Estimates, from a fitted model

Columns: ML-estimated band gap [electronvolts]; ML-estimated bulk modulus [GPa]
Ba0.04Sr2.96CuIrO6: 0.66 114
SnZrSe4: 0.94 34.2
MgGa2TeSe3: 2.56 37.1
trigonal Mg3Sb1.7Bi0.3 (P-3m1, no. 164): 0.49 40.9
AgGa0.27In0.73Te2: 1.06 36.8
K4Re6W3S4O32: 2.17 37.8
CsMg0.9VCu0.1O4: 2.28 45.0
Li3AuO2: 2.66 63
KSmSiSe4: 2.60 24.5
CeCsSeS: 2.43 35.3
Pr2BaSe4: 2.13 55
Zn3Rb2S4: 3.82 33.9
Nd0.95Ce0.05Br2.7I0.3: 3.71 29.6
TaMnNO2: 1.87 176
Ca3Ti2Se5F4: 1.03 48.8
AgNdS2: 2.15 66
NaCd4Ga5Se12: 2.26 35.9
GaAs0.95Bi0.05: 1.08 73
V4Cu3K0.85Cs0.15O12: 0.54 154
CsAgS4 (P21/m): 2.21 16.7
Yb4Se3O3: 1.89 100
Cr0.6In0.4AsSe4: 1.04 25.0
V2CdRb2O6Cl2: 2.84 30.8
BaSnP1.88As0.12: 1.17 45.8